ML estimates for known or invented materials

Within ML-r2SCAN+rVV10 with HSE06 band edges, Pm on Ca's site in Ba2CaAl2As4 in C2/m (in the growth that favours it most) (remark: further charges may be stable) is found to have a formation energy (EF = Eg/2) of -0.04 eV.
Within ML-r2SCAN+rVV10 with HSE06 band edges, a Si substitutional on Ga (Si_Ga) in Al1 As3 Ga2 in Cc, #9 (in the growth that favours it most) (remark: further charges may be stable) is found to have a formation energy (EF = Eg/2) of 0.40 eV.
A Be antisite on the Se site (Be_Se) in Be4 Mg1 S3 Se2 in P3m1, #156 (in the growth that favours it most) was studied in ML-r2SCAN+rVV10 with HSE06 band edges (remark: further charges may be stable), where its formation energy (EF = Eg/2) equals 3.06 eV.
Within ML-r2SCAN with HSE06 band edges, a C substitutional on O (C_O) in Mg1 O5 Si2 in P-1, #2 (in the growth that favours it most) (remark: further charges may be stable) is found to have a formation energy (EF = Eg/2) of 4.24 eV.
Within an ML model of the study of a defect (r2SCAN, against HSE06's band edges), H at an interstitial site (H_i) in O7 Si2 Y2 in C2/m, #12 (remark: further charges may be stable) is found to have an E_f(defect) at EF = (EV + EC)/2 for the most favorable chemical potentials of 1.21 eV.
Within ML-r2SCAN+rVV10 with HSE06 band edges, a Cu substitutional on Ca (Cu_Ca) in Bi1 Ca2 Mg1 Sb1 in Cmc2_1, #36 (in the growth that favours it most) (remark: further charges may be stable) is found to have a formation energy (EF = Eg/2) of 1.28 eV.
Sb vacancy in CdSiSb2 in I-42d (in the growth that favours it most) was studied in ML-r2SCAN with HSE06 band edges (remark: further charges may be stable), where its formation energy (EF = Eg/2) equals 1.59 eV.
A Ra vacancy (V_Ra) in O4 Ra1 Zr2 in Pbcm, #57 (in the growth that favours it most) was studied in ML-r2SCAN with HSE06 band edges (remark: further charges may be stable), where its formation energy (EF = Eg/2) equals 0.19 eV.
Within ML-r2SCAN+rVV10 with HSE06 band edges, a Li substitutional on Cd (Li_Cd) in Cd7 Te8 Zn1 in F-43m, #216 (in the growth that favours it most) (remark: further charges may be stable) is found to have a formation energy (EF = Eg/2) of 0.15 eV.
Mn on Al's site in AlTaO4 in C2/m (in the growth that favours it most) was studied in ML-r2SCAN with HSE06 band edges (remark: further charges may be stable), where its formation energy (EF = Eg/2) equals 0.42 eV.
An As substitutional on Si (As_Si) in Ag1 Cu1 Hg1 Se4 Si1 in I-4, #82 was studied in an ML model of the study of a defect (r2SCAN, against HSE06's band edges) (remark: further charges may be stable), where its E_f(defect) at EF = (EV + EC)/2 for the most favorable chemical potentials equals 0.69 eV.
Within ML-r2SCAN with HSE06 band edges, H at an interstitial site (H_i) in O8 Sn1 Te3 in Ia-3, #206 (in the growth that favours it most) (remark: further charges may be stable) is found to have a formation energy (EF = Eg/2) of 0.30 eV.
F on Se's site in CsFe4Se4 in Amm2 was studied in an ML model of the study of a defect (r2SCAN, against HSE06's band edges) (remark: further charges may be stable), where its E_f(defect) at EF = (EV + EC)/2 for the most favorable chemical potentials equals 1.58 eV.
Within ML-r2SCAN with HSE06 band edges, a Cd antisite on the Mg site (Cd_Mg) in Cd1 Mg2 Se3 in Cc, #9 (in the growth that favours it most) (remark: further charges may be stable) is found to have a formation energy (EF = Eg/2) of 0.00 eV.
Within ML-r2SCAN with HSE06 band edges, a F substitutional on O (F_O) in Cs1 O5 Sc3 in P2_1/m, #11 (in the growth that favours it most) (remark: further charges may be stable) is found to have a formation energy (EF = Eg/2) of -1.04 eV.
Within ML-r2SCAN with HSE06 band edges, a Ca substitutional on Li (Ca_Li) in half-Heusler LiAlGe (in the growth that favours it most) (remark: further charges may be stable) is found to have a formation energy (EF = Eg/2) of 1.39 eV.
Within ML-r2SCAN with HSE06 band edges, interstitial C in BaZnAsF in P4/nmm (in the growth that favours it most) (remark: further charges may be stable) is found to have a formation energy (EF = Eg/2) of 4.37 eV.
Interstitial Sr in SrNd2O4 in Fd-3m (in the growth that favours it most) was studied in ML-r2SCAN with HSE06 band edges (remark: further charges may be stable), where its formation energy (EF = Eg/2) equals -1.10 eV.
A Cl substitutional on O (Cl_O) in Bi1 Lu1 O3 in C2/c, #15 (in the growth that favours it most) was studied in ML-r2SCAN with HSE06 band edges (remark: further charges may be stable), where its formation energy (EF = Eg/2) equals 1.54 eV.
Within an ML model of the study of a defect (r2SCAN, against HSE06's band edges), Na at an interstitial site (Na_i) in As3 Ca1 Sr1 Zn2 in C2/m, #12 (remark: further charges may be stable) is found to have an E_f(defect) at EF = (EV + EC)/2 for the most favorable chemical potentials of 1.37 eV.
Within ML-r2SCAN with HSE06 band edges, a Fe substitutional on Sr (Fe_Sr) in Co1 O6 Sr2 Ta1 in Fm-3m, #225 (in the growth that favours it most) (remark: further charges may be stable) is found to have a formation energy (EF = Eg/2) of 2.68 eV.
An O substitutional on P (O_P) in Hg1 In4 P4 S1 in R3m, #160 (in the growth that favours it most) was studied in ML-r2SCAN+rVV10 with HSE06 band edges (remark: further charges may be stable), where its formation energy (EF = Eg/2) equals 1.63 eV.
Within ML-r2SCAN with HSE06 band edges, a Sc antisite on the Ba site (Sc_Ba) in Ba1 O10 Sc2 Si3 in P2_1/m, #11 (in the growth that favours it most) (remark: further charges may be stable) is found to have a formation energy (EF = Eg/2) of 1.40 eV.
A Tb substitutional on Na (Tb_Na) in As1 Na2 P3 Zn2 in C2, #5 was studied in an ML model of the study of a defect (r2SCAN, against HSE06's band edges) (remark: further charges may be stable), where its E_f(defect) at EF = (EV + EC)/2 for the most favorable chemical potentials equals 2.12 eV.
Within an ML model of the study of a defect (r2SCAN, against HSE06's band edges), a Sm substitutional on Cd (Sm_Cd) in As4 Be1 Cd1 Si2 in I-4, #82 (remark: further charges may be stable) is found to have an E_f(defect) at EF = (EV + EC)/2 for the most favorable chemical potentials of 2.65 eV.
Within ML-r2SCAN with HSE06 band edges, a Zn substitutional on Sr (Zn_Sr) in tetragonal Sr2MgWO6 (in the growth that favours it most) (remark: further charges may be stable) is found to have a formation energy (EF = Eg/2) of 1.97 eV.
Within ML-r2SCAN with HSE06 band edges, a Ti substitutional on Y (Ti_Y) in Cu1 O2 Y1 in P6_3/mmc, #194 (in the growth that favours it most) (remark: further charges may be stable) is found to have a formation energy (EF = Eg/2) of 2.22 eV.
Ca vacancy in CaZr4O9 in C2 (in the growth that favours it most) was studied in ML-r2SCAN with HSE06 band edges (remark: further charges may be stable), where its formation energy (EF = Eg/2) equals 0.89 eV.
An Os vacancy (V_Os) in Os1 Sb2 in Pnnm, #58 (in the growth that favours it most) was studied in ML-r2SCAN with HSE06 band edges (remark: further charges may be stable), where its formation energy (EF = Eg/2) equals 1.53 eV.
Within an ML model of the study of a defect (r2SCAN, against HSE06's band edges), Pt at an interstitial site (Pt_i) in Ge3 Si1 in P-4m2, #115 (remark: further charges may be stable) is found to have an E_f(defect) at EF = (EV + EC)/2 for the most favorable chemical potentials of 2.64 eV.
An Ag substitutional on In (Ag_In) in In2 O3 in Ia-3, #206 was studied in an ML model of the study of a defect (r2SCAN, against HSE06's band edges) (remark: further charges may be stable), where its E_f(defect) at EF = (EV + EC)/2 for the most favorable chemical potentials equals 2.50 eV.
A S antisite on the Cs site (S_Cs) in Cs4 Ni1 P2 S8 in P-1, #2 (in the growth that favours it most) was studied in ML-r2SCAN+rVV10 with HSE06 band edges (remark: further charges may be stable), where its formation energy (EF = Eg/2) equals 1.20 eV.